Estimates for ideal, clean interfaces

1. Fd-3m C(110) on R-3m BaGeF6(01-12): estimated r²SCAN+rVV10 work of separation 0.76 J m-2
2. F-43m CdS(100) on I4/mmm Ba2PbO4(001): estimated r²SCAN+rVV10 work of separation 0.84 J m-2